Formula & Functional & Remark & Gate electrode EWF [eV] \\
\hline
crystalline TiNiN₂ on an amorphous HfO₂ substrate, with 2 interfacial O atoms per nm² & ML-DFT (r2SCAN) & a learned potential made the glass; this method failed a lab check & 4.76 \\
Mg3Ba on amorphous Al2O3 & ML-DFT (r2SCAN) & a learned potential made the glass; this method failed a lab check & 3.27 \\
SiRu on an amorphous HfO₂ substrate & ML-DFT (r2SCAN) & a learned potential made the glass; this method failed a lab check & 4.09 \\
crystalline W₃Nb on an amorphous HfSiO₄ substrate, with 4.5 interfacial O atoms per nm² & ML-DFT (r2SCAN) & a learned potential made the glass; this method failed a lab check & 4.47 \\
crystalline RuAlN2 on amorphous ZrO2 with 7 O/nm² between them & ML-DFT (r2SCAN) & a learned potential made the glass; this method failed a lab check & 4.99 \\
crystalline Ti3AlC4 on amorphous HfO2 with 2 O/nm² between them & ML-DFT (r2SCAN) & a learned potential made the glass; this method failed a lab check & 3.49 \\
CaZr on an amorphous HfO₂ substrate & ML-DFT (r2SCAN) & a learned potential made the glass; this method failed a lab check & 3.26 \\
Y3Pt on amorphous HfO2 & ML-DFT (r2SCAN) & a learned potential made the glass; this method failed a lab check & 3.28 \\
Hf₃Ag on an amorphous SiO₂ substrate & ML-DFT (r2SCAN) & a learned potential made the glass; this method failed a lab check & 3.79 \\
crystalline W₃Zr on an amorphous ZrO₂ substrate & ML-DFT (r2SCAN) & a learned potential made the glass; this method failed a lab check & 3.76 \\
LuSn on an amorphous Al₂O₃ substrate & ML-DFT (r2SCAN) & a learned potential made the glass; this method failed a lab check & 3.48 \\
Cd₃Si on an amorphous Al₂O₃ substrate, with 7 interfacial O atoms per nm² & ML-DFT (r2SCAN) & a learned potential made the glass; this method failed a lab check & 4.93 \\
Fe₃Re on an amorphous SiO₂ substrate & ML-DFT (r2SCAN) & a learned potential made the glass; this method failed a lab check & 4.24 \\
Sn3Y on amorphous SiO2 & ML-DFT (r2SCAN) & a learned potential made the glass; this method failed a lab check & 4.01 \\
Zr3Zn on amorphous Al2O3 & ML-DFT (r2SCAN) & a learned potential made the glass; this method failed a lab check & 3.71 \\
crystalline Hf₃TaN₄ on an amorphous Al₂O₃ substrate, with 4.5 interfacial O atoms per nm² & ML-DFT (r2SCAN) & a learned potential made the glass; this method failed a lab check & 4.22 \\